According to ML-r²SCAN, Li2MnW2O8 (P-1) has a hole effective mass of 11 m_0.
At the ML-r2SCAN+U level, MnRuSiO₆ (P4₂nm, No. 102) shows a hole effective mass of 2.2 m_0.
According to ML-r²SCAN, Sr₃Al₂(SeO₃)₆ (R3̄c, No. 167) has a hole effective mass of 14 m_0.
At the ML-r2SCAN+rVV10, averaged at 300 K level, Be₃Hg₉Te₈O₄ (I4̄2m, No. 121) shows a mean hole effective mass mh* of 0.5 m_0.
According to ML-r2SCAN+rVV10, BiSeI (Pnma, No. 62) has a hole effective mass of 1.2 m_0.
According to ML-r²SCAN, CsKThO3 (Cm) has a hole effective mass of 3 m_0.
At the ML-r2SCAN+rVV10 level, KSnBrF₂ (P2₁/m, No. 11) shows a hole effective mass of 1.7 m_0.
According to ML-r²SCAN, TlPaSe₃ (R3̄, No. 148) has a hole effective mass of 0.8 m_0.
At the ML-r2SCAN+rVV10 level, Tl₂NpBr₆ (P3̄1m, No. 162) shows a hole effective mass of 1.7 m_0.
According to ML-r2SCAN+U+rVV10, Tl2VCl6 (I4/mmm) has a hole effective mass of 2.4 m_0.
At the ML-r2SCAN+rVV10 level, SnAs₄S₇ (P3̄m1, No. 164) shows a hole effective mass of 0.6 m_0.
At the ML-r2SCAN+rVV10 level, ThGeSe₆ (C2/m, No. 12) shows a hole effective mass of 0.8 m_0.